# ML estimates for real and hypothetical materials

crystal & space group & functional & density [g/cm³] \\
\hline
monoclinic Ir3Ni7 & C2/m, No. 12 & ML-DFT (r2SCAN) & 14.0 \\
triclinic Zr13H12Cl2MoN3O3 & P-1, No. 2 & ML-r2SCAN+rVV10 & 5.95 \\